Formula	Symmetry	Theory	Remark	Result
Al0.36Ta0.1Co0.08B0.46 glass	-	ML-DFT-r2SCAN	a learned potential made the glass	formation energy -0.2 eV/atom
RhTaY2	P4/mmm, tetragonal	ML-DFT-r2SCAN	-	estimated bandgap 0.0 eV
In0.78Bi0.22O1.5 glass	-	ML-r2SCAN+rVV10	a learned potential made the glass	ρ 7.3 g/cm³
Be (0001)/rock salt-type LiF (001) interface	-	ML-r2SCAN+rVV10 with HSE06 band edges	-	ΦBn 6.7 eV